Provenance: each value below was estimated by a machine-learned model emulating the named method, and none was calculated or measured. Some random noise has been added.

For a system consisting of the nearest-neighbour pair of an extra Cl atom between lattice sites and the Ru_i defect in bixbyite Sc2O3, the ML-estimated HSE06 pair stabilization energy (energy saved by combining two neutral defects into a neutral complex) is 4.36 eV.
For the pairing energy (isolated neutral defects minus neutral pair, positive if bound) for a pair of adjacent defects in Ge comprising an interstitial Zr atom and one Hf atom in an interstitial position, the ML-estimated HSE06 value is 1.9 eV.
If ML-estimated r2SCAN is used for Sb(0001) in contact with SrF2(111) (fluorite structure) across an interface containing P at an areal density of 4.6 nm^-2 (remark: not checked against measurements), the resulting work of separation after relaxation is about 0.08 J/m2.
In this work, the trapping energy (energy released when the neutral cluster binds one more neutral interstitial) for a single Zr interstitial bound to a cluster of two Bi substituted next to a vacancy in germanium at the ML-estimated HSE06 level is about 2.00 eV.
[ML-estimated HSE06] The interstitial detachment energy (cost of moving the added interstitial far from the cluster, all species neutral) for a complex of one vacancy and one C on adjoining lattice sites in Ge (Fd-3m) with interstitial W attached is 4.89 eV.
Note on an interface holding an amount of Cl equivalent to 0.40 ML between Ni(111) and tetragonal zirconia-type ZrO2(001) (remark: this method failed a lab check: a work of adhesion's change between two substrates): relaxed work of separation with ML-estimated r2SCAN+rVV10 is 0.49 J/m2.
If ML-estimated HSE06 is used for the nearest-neighbour pair of one Sb atom in place of a host As atom and one Ni atom in an interstitial position in GaAs (F-43m) (remark: all defects neutral), the resulting binding energy is about 0.3 eV.
Result for the W(110)/wurtzite-type ZnO(10-10) stack with Zr impurities at 5.0e14 cm⁻² between the layers (remark: this method failed a lab check: a work of adhesion's change between two substrates), ML-estimated r2SCAN+rVV10 level, work of adhesion (energy per area to part the interface into relaxed surfaces, leaving the impurity where the energy is lower): 3.38 J/m2.
The ML-estimated HSE06 data give the binding energy for Be occupying one Ge site and the Hf_Ge substitutional defect side by side in SiGe, ordered as zinc blende (the real alloy is random) (remark: all defects neutral) as 0.7 eV.
For an overlayer of Ag(111) on GeO2(101) (rutile structure) with 2/3 ML of Zr at the buried interface (remark: this method failed a lab check: a work of adhesion's change between two substrates), ML-estimated r2SCAN+rVV10 gives the relaxed interfacial work of separation as about 2.05 J/m2.
The ML-estimated HSE06 binding energy (cost of moving the two defects far apart, all species neutral) for Ta substituting for Ge with Li on the Ge sublattice as its nearest neighbour in Ge is 2.5 eV.
What does ML-estimated HSE06 give for the neutral-pair binding energy (positive when the pair is more stable than its separate neutral parts) of a pair of adjacent defects in crystalline InGaZnO4, with Ga and Zn ordered in rows comprising Sc at an interstitial site and an extra Fe atom between lattice sites? about -0.7 eV.
Here the film-substrate work of separation (including relaxation, with the impurity remaining on the surface where it is more stable) for the interface between Nb(110) and Ta-ended TaN(0001) (tungsten carbide structure) containing B at 1.00 monolayer coverage (remark: not checked against measurements) is given by ML-estimated r2SCAN as about 5.5 J/m2.
For 3C-SiC with the Na interstitial sitting right next to interstitial H, the defect binding energy (pair and separate parts all uncharged, positive means bound) at the ML-estimated HSE06 level of theory is 1.9 eV.
